A fitted model's guesses for real and hypothetical materials (not simulated directly).

crystal & space group & theory & hole mass [m_e] \\
\hline
tetragonal KTa₄H₃O₁₂ & I4̄, tetragonal & ML-r²SCAN & 4.2 \\